Machine-learning estimates, not calculations

Within estimated r²SCAN+rVV10, the Ca (111)–NiSi (210) interface (remark: this method has passed no lab check, and failed one on pairs that react) is found to have an ideal work of separation (W_sep) of 2.6 J/m^2.
B2 YbIn (110) on a cubic LaPb3 (100) substrate was studied in estimated r²SCAN+rVV10, where its separation work equals 1.44 J/m^2.
Pnnm CrB4(100) on Fm-3m YSb(100) was studied in estimated r²SCAN+rVV10, where its separation work equals 2.64 J/m^2.
Within estimated r²SCAN+rVV10, monoclinic Nb6C5 (11-1) on a cubic ZrB12 (111) substrate is found to have a separation work of 4.08 J/m^2.